## monoclinic Y2SiO5(10-1)/hexagonal BN(0001) interface
ML-r2SCAN+rVV10 results
shortest distance across: 2.2 Å

## Sr3Ta2RePtO12 (space group C2/m)
ML-r2SCAN + SOC results
conduction spin splitting coefficient α: 0.000 eV Å

## Ce4PCu3 (space group I4/mmm)
ML-r2SCAN+rVV10 results
lowest plasmon: 13 eV

## MnRh6Sb4 (space group P-6m2)
ML-DFT-r2SCAN results
interband ε2 (0.5 eV): 42

## I2F (space group C2)
ML-DFT-r2SCAN results
r2SCAN gap without the coupling: 1.3 eV

## Ce3Ti (space group P2_1/m)
ML-DFT-r2SCAN results
spin polarisation of current: -21 %

## SrCu4Mn2 (space group I4/mcm)
ML-DFT-r2SCAN results
reflectance (450 nm): 49 %

## V3W20B6 (space group Fm-3m)
ML-DFT-r2SCAN results
magnetisation: 0.02 T